1. SrZn2Ti2O7 [Imm2]: ML-r2SCAN meta-GGA bulk modulus 122 GPa
2. La4TiN4 [R-3m], (01-15) surface: ML-DFT-LDA work function 2.64 eV
3. ordered W0.5Mo0.5O3 [Pm]: ML-HSE06 hybrid DFT estimated band gap 2.98 eV
4. a-SrHfON (24.8 at.% Sr, 20.3 at.% Hf, 33.4 at.% O and 21.4 at.% N): ML-r2SCAN meta-GGA (remark: a learned potential made the glass) static dielectric constant 15.7
5. Pt(111)/aluminium diboride-structured MgB2(10−11) interface: ML-r2SCAN+rVV10 (remark: this method failed a lab check) work of separation 4.10 J/m²
6. Sc2GeSe4 [Fd-3m], Zr on Sc's site, in the growth that favours it most: ML-r2SCAN+rVV10 with HSE06 band edges (remark: further charges may be stable) formation energy with Fermi level in mid gap 0.57 eV
7. PtSn2 in contact with ZnSe(110): ML-r2SCAN meta-GGA interface energy 0.86 J/m²
8. Rb2SiO3 [P21/c]: ML-r2SCAN meta-GGA energy of formation -2.50 eV per atom